Estimates for ideal, clean interfaces

| formula | method | work of separation (WoS) [J/m^2] |
|---|---|---|
| ZrGeTe<sub>4</sub> (010) on top of CuInSe<sub>2</sub> (110) | ML-predicted r2SCAN+rVV10 | 0.3 |
| Be (0001) on top of CoSn (0001) | ML-predicted r2SCAN+rVV10 | 3.9 |
| CaF<sub>2</sub> (111) on top of Pb<sub>3</sub>O<sub>4</sub> (100) | ML-predicted r2SCAN+rVV10 | 0.5 |
| I4/m Ta4N5(001) on Pm-3m LaPb3(100) | ML-predicted r2SCAN+rVV10 | 2.1 |